Estimated by a model fitted to DFT

crystal, theory, remark, work of separation [J/m²]
Cu(111)/InTaO₄(1̄11) stack, estimated r2SCAN+rVV10, this method failed a lab check: a work of adhesion's change between two substrates, 1.1
Pnma CoB(110) on Pm-3m SrTiO3(100), estimated r2SCAN+rVV10, this method failed a lab check: work of separation, 1.9
Hf(0001)/Ti-ended Ti₃AlC₂(0001) stack, estimated r2SCAN+rVV10, "this method has passed no lab check, and failed one on pairs that react", 4.1
film of perovskite GdGaO₃(100) on cubic Ho₂O₃(110), estimated r2SCAN+rVV10, -, 2